{"formula": "amorphous Bi64Nb19Mo14Al3 oxide", "xc": "ML-r2SCAN meta-GGA", "remark": "a learned potential made the glass", "static dielectric constant": 26.4}
{"formula": "a-Sb0.5S0.38Se0.08Si0.04", "xc": "ML-r2SCAN meta-GGA", "remark": "a learned potential made the glass", "static dielectric constant": 23.5}
{"formula": "amorphous As27Sb24S49", "xc": "ML-r2SCAN meta-GGA", "remark": "a learned potential made the glass", "static dielectric constant": 15.5}
{"formula": "a-S0.75Nb0.13Sc0.12", "xc": "ML-r2SCAN meta-GGA", "remark": "a learned potential made the glass", "static dielectric constant": 12.2}
{"formula": "amorphous Co73Ti15Sn12 oxide", "xc": "ML-r2SCAN meta-GGA", "remark": "a learned potential made the glass", "static dielectric constant": 15.6}
{"formula": "melt-quenched amorphous TeO₂–Bi₂O₃ (93 mol% TeO₂, 7 mol% Bi₂O₃)", "xc": "ML-r2SCAN meta-GGA", "remark": "a learned potential made the glass", "static dielectric constant": 24.2}
{"formula": "a-Zr0.8Si0.2Ox", "xc": "ML-r2SCAN meta-GGA", "remark": "a learned potential made the glass", "static dielectric constant": 18.7}
{"formula": "a-Si0.6B0.18La0.14Y0.08O1.8", "xc": "ML-r2SCAN meta-GGA", "remark": "a learned potential made the glass", "static dielectric constant": 7.15}
{"formula": "a-Se0.84Sn0.1P0.06", "xc": "ML-r2SCAN meta-GGA", "remark": "a learned potential made the glass", "static dielectric constant": 10.1}
{"formula": "amorphous Si64P31N5 oxynitride with 17% N", "xc": "ML-r2SCAN meta-GGA", "remark": "a learned potential made the glass", "static dielectric constant": 4.74}
{"formula": "amorphous hafnium magnesium oxynitride (Hf0.84Mg0.16O1.205N0.423)", "xc": "ML-r2SCAN meta-GGA", "remark": "a learned potential made the glass", "static dielectric constant": 21.2}
{"formula": "amorphous As52Pb26La14Al8 oxide", "xc": "ML-r2SCAN meta-GGA", "remark": "a learned potential made the glass", "static dielectric constant": 13.8}
{"formula": "amorphous Ga76Sn24 oxide", "xc": "ML-r2SCAN meta-GGA", "remark": "a learned potential made the glass", "static dielectric constant": 12.3}
{"formula": "a-Ti0.43Al0.31Nb0.26O1.98", "xc": "ML-r2SCAN meta-GGA", "remark": "a learned potential made the glass", "static dielectric constant": 20.3}
{"formula": "amorphous Ca58Ni22Hf14Y6 oxide", "xc": "ML-r2SCAN meta-GGA", "remark": "a learned potential made the glass", "static dielectric constant": 14.8}
{"formula": "amorphous Sn50In32Zn18 oxide", "xc": "ML-r2SCAN meta-GGA", "remark": "a learned potential made the glass", "static dielectric constant": 15.2}